Values estimated by a neural network for possibly hypothetical materials:

ML-DFT (r2SCAN) run on NSr/Al2O3 (remark: a learned potential made the glass; this method failed a lab check) finished: EWF = 3.35 eV